{"formula": "Mg3NiTi4O12", "sg": "R-3", "case": "(10-14) surface, from the bulk band edges", "xc": "ML-DFT-HSE06", "E_vac − E_VBM [eV]": 8.08}
{"formula": "Co2MnSi(111)/SrN2O6(111) contact", "xc": "ML-r²SCAN+rVV10 with HSE06 band edges", "remark": "this method failed a lab check", "n-type barrier height [eV]": 1.01}